Within ML-r2SCAN+U and HSE06, FeVTaO6 (space group P2_1) is found to have a largest electromechanical coupling k_t² of 2.93 %.
Within ML-r2SCAN+rVV10 and r2SCAN, AuGaTeSe4 (space group I-4) is found to have a largest electromechanical coupling k_t² of 1.33 %.